Surrogate-model predictions

ML-estimated HSE06 run on zinc-blende GaAs, complex of substitutional Ga on the As sublattice and a F atom at an interstitial site (remark: shallow levels aren't counted) finished: -2/-3 transition level relative to the CBM (downward) = 0.09 eV
estimated HSE06 run on zinc-blende GaP, complex of nitrogen replacing a phosphorus atom and a beryllium atom at an interstitial site (remark: shallow levels aren't counted) finished: E_C − ε(+2/0) = 1.19 eV